Estimates, from a fitted model

For each compound: ML-estimated bulk modulus B [GPa]; ML-estimated volume per atom [Å³]; ML-estimated melting point T_m [K]
La2Cu0.06Ni1.94O5 | 138 12.29 1960
Cs2HgCl3 | 15.1 36.2 661
CaP0.2Si0.8 | 54 24.4 1656
TiN0.049C0.931 | 245 10.49 3205
Pr0.8Ti0.2Si | 87 21.9 1868
La4PdAu11 | 97 21.3 1499
Pt4Sb9.63Sn2.37 | 98 25.1 1118
Tl2RePBr5O | 15.3 29.7 596
SbHO2 | 26.8 13.56 680
La0.95Ce0.05CrSb3 | 80 25.1 1362
SiZrInC | 123 16.46 1651
Zn3AsN | 100 14.75 1346
KAgGe2O5 | 65 14.98 1134
Ga2Pd2Pt | 168 14.66 1276
CoGe2 (cobalt digermanide) | 143 14.39 1150
TbN2 | 162 12.23 1978